Estimates, from a fitted model

# ML-estimated formation enthalpy [eV/atom]; ML-estimated shear modulus [GPa]; ML-estimated volume per atom V₀ [Å³/atom]
LaCl3O12, -0.70, 15, 13.71
B4 Ga3 Ho1 S12, -0.9, 22, 19.46
monoclinic Br2 H4 O2 Sr1 (C2/c), -1.6, 13, 15.15
Cs2CdF4, -2.8, 15, 20.9
MgH6SeO7, -1.3, 20, 9.52
ClF, -0.50, 4.9, 20.0
cubic Ce<sub>0.6</sub>La<sub>0.4</sub>O<sub>1.885</sub> (Fm-3m), -3.8, 74, 14.31
Ge<sub>0.65</sub>Si<sub>0.35</sub>O<sub>2</sub>, -2.4, 38, 12.93
Ge3 Zr1, -0.53, 75, 17.95
Ag<sub>0.75</sub>Ge<sub>0.25</sub>, 0.03, 28, 16.89
Li2MgF4, -3.5, 37, 10.03
Cd1 Cu10 Hf1 Ir6, -0.12, 76, 13.63
Zn<sub>0.92</sub>Cu<sub>0.08</sub>Br<sub>2</sub>, -1.1, 8, 28.8
ZnGeBi2O6, -1.5, 37, 13.96
Cl3 Hg5 I5, -0.47, 6.6, 34.2
IO, -0.22, 10, 23.6